Rough figures, taken from calculations and perturbed at random

crystal; space group; case; method; result
zircon (ZrSiO4); -; O vacancy defect next to an Y-for-Zr substitution; approximate hybrid DFT (HSE06); pair binding energy (positive if bound) for Fermi level at the host's own trapped electron's level -0.66 eV
monoclinic zirconia; P21/c; C-for-O substitution next to an Al-for-Zr substitution; approximate hybrid DFT (HSE06); trap level Et − Ev (2+/+) 2.96 eV
diamond cubic Si; Fd-3m; Au on Si's site next to Se on Si's site; approximate hybrid DFT (HSE06); pair binding energy (positive if bound) for Au_Si′ + Se_Si^{•} → (Au_Si–Se_Si)^{×} 1.78 eV
monoclinic HfO2; P21/c; Y on Hf's site next to interstitial Cu; approximate hybrid DFT (HSE06); pair binding energy (positive if bound) for neutral pair from neutral constituents 4.94 eV